Ta$_{2}$S$_{3}$ (tantalum sulfide) (P4/mbm), neutral vacant sulfur site (Va$_\text{S}$), S-rich chemical potentials
functional: ML-r²SCAN+rVV10
defect formation enthalpy ΔH$_{f}$: 3.36 eV

Y$_{2}$MgGaC$_{2}$ (yttrium magnesium gallium carbide) (Pnnm), neutral vacant magnesium site (Va$_\text{Mg}$), Mg-rich chemical potentials
functional: ML-DFT (r2SCAN)
defect formation enthalpy ΔH$_{f}$: 1.90 eV

TiCo$_{3}$GeP$_{6}$ (Iba2), neutral vacant germanium site (Va$_\text{Ge}$), Ge-rich chemical potentials
functional: ML-r²SCAN+rVV10
defect formation enthalpy ΔH$_{f}$: 1.74 eV

Li$_{4}$MnW$_{3}$O$_{12}$ (lithium manganese tungsten oxide) (Cm), neutral vacant lithium site (Va$_\text{Li}$), Li-rich chemical potentials
functional: ML-r²SCAN+U
defect formation enthalpy ΔH$_{f}$: 3.78 eV

AlGa4W4Se12 (P63mc), neutral Ga vacancy, Ga-rich
functional: ML-DFT (r2SCAN)
defect formation enthalpy ΔH$_{f}$: 1.52 eV

Rb$_{3}$TlOs$_{2}$O$_{8}$ (rubidium thallium osmium oxide) (P$\bar{3}$m1), neutral vacant osmium site (Va$_\text{Os}$), Os-rich chemical potentials
functional: ML-DFT (r2SCAN)
defect formation enthalpy ΔH$_{f}$: 4.75 eV

Ta-V compound TaV$_{2}$ (Fd$\bar{3}$m), neutral vacant tantalum site (Va$_\text{Ta}$), Ta-rich chemical potentials
functional: ML-DFT (r2SCAN)
defect formation enthalpy ΔH$_{f}$: 4.65 eV

NbSbO$_{5}$ (Cc), neutral vacant oxygen site (Va$_\text{O}$), O-rich chemical potentials
functional: ML-hybrid DFT (HSE06)
defect formation enthalpy ΔH$_{f}$: 2.50 eV

Ba$_{2}$Ra$_{2}$TaFeO$_{10}$ (R$\bar{3}$m), neutral vacant oxygen site (Va$_\text{O}$), O-rich chemical potentials
functional: ML-DFT (r2SCAN)
defect formation enthalpy ΔH$_{f}$: 0.22 eV

Ba$_{2}$CaLa$_{2}$Cu$_{2}$Ti$_{3}$O$_{15}$ (Pma2), neutral vacant oxygen site (Va$_\text{O}$), O-rich chemical potentials
functional: ML-r²SCAN+U
defect formation enthalpy ΔH$_{f}$: 0.42 eV

Sc$_{4}$TaN$_{4}$ (scandium tantalum nitride) (I4/m), neutral vacant nitrogen site (Va$_\text{N}$), N-rich chemical potentials
functional: ML-DFT (r2SCAN)
defect formation enthalpy ΔH$_{f}$: 4.31 eV

Y2Ge2O7 (P43212), neutral Y vacancy, Y-rich
functional: ML-DFT (r2SCAN)
defect formation enthalpy ΔH$_{f}$: 15.45 eV

Nb2VC2 (C2/m), neutral C vacancy, C-rich
functional: ML-DFT (r2SCAN)
defect formation enthalpy ΔH$_{f}$: 1.83 eV

Pd-Pb compound Pd$_{5}$Pb$_{3}$ (Pmmn), neutral vacant lead site (Va$_\text{Pb}$), Pb-rich chemical potentials
functional: ML-DFT (r2SCAN)
defect formation enthalpy ΔH$_{f}$: 1.45 eV

Mg$_{2}$TaN$_{3}$ (magnesium tantalum nitride) (C2/c), neutral vacant magnesium site (Va$_\text{Mg}$), Mg-rich chemical potentials
functional: ML-DFT (r2SCAN)
defect formation enthalpy ΔH$_{f}$: 5.99 eV

Li$_{2}$ThTe$_{3}$ (lithium thorium telluride) (Fddd), neutral vacant thorium site (Va$_\text{Th}$), Th-rich chemical potentials
functional: ML-DFT (r2SCAN)
defect formation enthalpy ΔH$_{f}$: 6.68 eV

TiSnWO7 (P21), neutral O vacancy, O-rich
functional: ML-r²SCAN+rVV10
defect formation enthalpy ΔH$_{f}$: 3.74 eV

ordered Mg$_{0.75}$Zn$_{0.25}$Te (I$\bar{4}$2m), neutral vacant zinc site (Va$_\text{Zn}$), Zn-rich chemical potentials
functional: ML-DFT (r2SCAN)
defect formation enthalpy ΔH$_{f}$: 3.41 eV

ordered Sn$_{0.25}$Ge$_{0.75}$S (R3), neutral vacant sulfur site (Va$_\text{S}$), S-rich chemical potentials
functional: ML-r²SCAN+rVV10
defect formation enthalpy ΔH$_{f}$: 2.20 eV

Y-Cu-Ga compound Y$_{6}$Cu$_{2}$Ga (P$\bar{6}$2m), neutral vacant copper site (Va$_\text{Cu}$), Cu-rich chemical potentials
functional: ML-r²SCAN+rVV10
defect formation enthalpy ΔH$_{f}$: 0.75 eV

Cu$_{3}$W$_{2}$UO$_{12}$ (copper tungsten uranium oxide) (P2/c), neutral vacant oxygen site (Va$_\text{O}$), O-rich chemical potentials
functional: ML-hybrid DFT (HSE06)
defect formation enthalpy ΔH$_{f}$: 2.40 eV

Ba-Rh-In compound BaRh$_{2}$In (Pmma), neutral vacant barium site (Va$_\text{Ba}$), Ba-rich chemical potentials
functional: ML-DFT (r2SCAN)
defect formation enthalpy ΔH$_{f}$: 2.92 eV

Na4Ga9Rh15Se4O46 (Pm), neutral Ga vacancy, Ga-rich
functional: ML-DFT (r2SCAN)
defect formation enthalpy ΔH$_{f}$: 4.74 eV

Sr$_{2}$Rh$_{12}$Sb$_{7}$ (strontium rhodium antimonide) (P$\bar{6}$), neutral vacant antimony site (Va$_\text{Sb}$), Sb-rich chemical potentials
functional: ML-DFT (r2SCAN)
defect formation enthalpy ΔH$_{f}$: 3.24 eV